Estimates, from a fitted model

The ML-estimated band gap of SnH5CI2.6Br0.4N2 is 1.70 electronvolts.
As a reference point, Al2CoO3F2 has an ML-estimated band-gap energy of 4.41 eV.
Table 1. Selected properties of Ni0.97Cu0.03O. ML-estimated fundamental gap: 3.41 eV
The ML-estimated band gap of MnCaGeS4 is 2.73 eV.
Meanwhile, the ML-estimated band gap of KCa0.94Cd0.06CO3F is 6.50 electron-volts.
Rb2SnBr4.85Cl1.15 has an ML-estimated band-gap energy of 2.70 eV.
Re: ML-estimated band gap of KLiSe0.95S0.05
It's 3.55 electron volts.
For Zn0.96Mn0.04Ga2Se4, the room-temperature ML-estimated band gap is 2.48 electron volts.